## Fe(110) coating on cubic perovskite-structured KTaO₃(110)
ML-r2SCAN+rVV10 with HSE06 band edges results
electron barrier: -0.33 eV

## hexagonal Zr₆MnGe₂ (P6̄2m)
ML-DFT-r2SCAN results
bulk modulus: 109 GPa

## trigonal Ba₃NpZr₂O₉ (P3̄m1)
ML-DFT-HSE06 results
estimated band gap: 3.34 eV

## monolayer WSSe (S side down) on HfTe2
ML-r2SCAN+rVV10 with HSE06 band edges results
remark: this method failed a lab check
electron barrier: 0.84 eV

## orthorhombic PtCaNiO₄ (Imma)
ML-DFT-HSE06 results
estimated band gap: 2.66 eV

## ZrAs (Fm-3m), (210) surface
ML-r2SCAN+rVV10 results
surface energy: 1.30 J/m2

## hexagonal Na₈GeO₆ (P6₃cm)
ML-DFT-r2SCAN results
shear modulus: 28.4 GPa

## monoclinic Zn₄O(AsO₄)₂ (P2₁/c), substitutional N impurity at the O site
ML-DFT-HSE06 results
remark: further charges may be stable
transition level above valence band (0/-1): 1.49 eV

## K2NaVF6 (R-3m)
ML-DFT-HSE06 results
electronic permittivity: 2.04

## monoclinic ZnFeGeF₆ (C2)
ML-DFT-HSE06 results
electronic permittivity: 2.51

## monoclinic Ag₂Ni₃Mn₃FePd(VO₄)₆ (C2)
ML-r2SCAN+U results
bulk modulus: 119 GPa

## monoclinic LiSbO₂F₂ (C2/c)
ML-DFT-r2SCAN results
estimated band gap: 3.17 eV